Estimates for ideal, clean interfaces

Q: What does ML-predicted r²SCAN+rVV10 give for Fm-3m Al(110) on Pm-3m CsCl(100) (remark: this method failed a lab check: work of separation)?
A: The ideal work of separation (W_sep) is 0.4 J/m2.

Task: estimate the ML-predicted r²SCAN+rVV10 result for Zn2SnO4(010) [spinel (110)] on top of ZnFe2O4(110).
Answer: ideal work of separation (W_sep) 2.09 J/m2

Q: What does ML-predicted r²SCAN+rVV10 give for TmIn3(100) on top of cubic GeTe(100) (remark: this method failed a lab check: work of separation)?
A: The ideal work of separation (W_sep) is 1.24 J/m2.

Task: estimate the ML-predicted r²SCAN+rVV10 result for Pnma TiB(101) on P63/mmc NbSe2(0001).
Answer: ideal work of separation (W_sep) 2.87 J/m2